The (100) surface of LaAuO3 [Pnma] was studied in ML-r2SCAN meta-GGA, where its surface energy equals 0.79 J/m².
Within ML-r2SCAN meta-GGA, lanthanum disilicide on top of zinc oxide (0001) is found to have an interface energy of -3.86 J/m².